Machine-learning estimates, not calculations

crystal & theory & remark & work of separation W$_{sep}$ [J m⁻²] \\
\hline
hexagonal VP(10$\bar{1}$0)/cubic Ge(110) interface & ML-estimated r2SCAN+rVV10 & this method failed a lab check: work of separation & 1.72 \\
rhombohedral SmSI(0001)/tetragonal InGaP$_2$(100) [zincblende (110)] interface & ML-estimated r2SCAN+rVV10 & - & 0.22 \\
rutile-type CoF$_2$(100)/rhombohedral KLuS$_2$(10$\bar{1}$1) interface & ML-estimated r2SCAN+rVV10 & - & 0.9 \\
D8m W$_5$Si$_3$(110)/cubic BeS(110) interface & ML-estimated r2SCAN+rVV10 & this method failed a lab check: work of separation & 1.29 \\
inverse perovskite Ti$_3$InN(111)/orthorhombic BiTi$_8$O$_7$(010) interface & ML-estimated r2SCAN+rVV10 & - & 2.63 \\
cubic LaNi$_2$(110)/tetragonal RbAlF$_4$(001) interface & ML-estimated r2SCAN+rVV10 & this method failed a lab check: work of separation & 0.57 \\
Pm-3m Ti3AlN(111) on Fm-3m ScSb(100) & ML-estimated r2SCAN+rVV10 & - & 2.27 \\
orthorhombic Nb$_2$C(011)/spinel ZnRh$_2$O$_4$(111) interface & ML-estimated r2SCAN+rVV10 & this method failed a lab check: work of separation & 3.54 \\
orthorhombic Sr$_2$Si(001)/tetragonal Ca$_3$BN$_3$(110) interface & ML-estimated r2SCAN+rVV10 & - & 1.13 \\
hexagonal TaB$_2$(0001)/rhombohedral Sb$_2$TeSe$_2$(0001) interface & ML-estimated r2SCAN+rVV10 & this method failed a lab check: work of separation & 2.52 \\
TiAl(101)/ZnF$_2$(110) stack & ML-estimated r2SCAN+rVV10 & this method failed a lab check: a work of adhesion's change between two substrates & 1.17 \\
P42/mnm V8N(100) on P4/mmm NbIr(110) & ML-estimated r2SCAN+rVV10 & - & 5.58 \\
CuAu-type NbIr(100)/hexagonal Mg(10$\bar{1}$1) interface & ML-estimated r2SCAN+rVV10 & - & 3.63 \\
orthorhombic BaAg$_2$(121)/α-Ti$_3$SiC$_2$(0001) interface & ML-estimated r2SCAN+rVV10 & - & 2.2 \\
monoclinic CuAl(001)/cubic Mg$_3$NF$_3$(100) interface & ML-estimated r2SCAN+rVV10 & this method failed a lab check: work of separation & 1.34 \\
cubic LuPd(110)/SiO$_2$(001) [I$\bar{4}$2d] interface & ML-estimated r2SCAN+rVV10 & this method failed a lab check: work of separation & 2.76 \\
anti-ThCr2Si2-type La$_2$BiO$_2$(101)/tetragonal LaOCl(001) interface & ML-estimated r2SCAN+rVV10 & this method failed a lab check: work of separation & 0.45 \\
cubic LaNi$_2$(100)/rhombohedral Sb(0001) interface & ML-estimated r2SCAN+rVV10 & - & 1.77 \\
cubic SrTl(110)/tetragonal PbTiO$_3$(100) interface & ML-estimated r2SCAN+rVV10 & this method failed a lab check: work of separation & 1.59 \\
orthorhombic Cu$_2$SnTe$_3$(121)/hexagonal Be(10$\bar{1}$0) interface & ML-estimated r2SCAN+rVV10 & - & 1.04 \\
tetragonal Mo$_5$Si$_3$(110)/cubic CsCl(110) interface & ML-estimated r2SCAN+rVV10 & this method failed a lab check: work of separation & 0.6 \\
rhombohedral Y$_2$C(0001)/tetragonal BaWO$_4$(101) interface & ML-estimated r2SCAN+rVV10 & this method failed a lab check: work of separation & 0.85 \\
tetragonal Ti$_4$O$_5$(001)/tetragonal Sr$_4$P$_2$O(001) interface & ML-estimated r2SCAN+rVV10 & this method failed a lab check: work of separation & 1.44 \\
rhombohedral As(0001)/hexagonal LaGa$_2$(0001) interface & ML-estimated r2SCAN+rVV10 & - & 1.87 \\